ML estimates for possibly hypothetical materials (not first-principles results):

Within ML-r2SCAN+rVV10, amorphous Ni43B24Fe20Sr13 oxide (remark: a learned potential made the glass) is found to have a Young's modulus of 73 GPa.
glassy Zn0.36Mg0.26W0.21In0.17O1.505 was studied in ML-r2SCAN+rVV10 (remark: a learned potential made the glass), where its Young's modulus equals 85 GPa.
glassy O8Si31Sr61 (ρ = 2.184 g/cm³) was studied in ML-r2SCAN+rVV10 (remark: a learned potential made the glass), where its Young's modulus equals 35.9 GPa.
Within ML-r2SCAN+rVV10, glassy Ge17Se16Si28Te39 (remark: a learned potential made the glass) is found to have a Young's modulus of 22.8 GPa.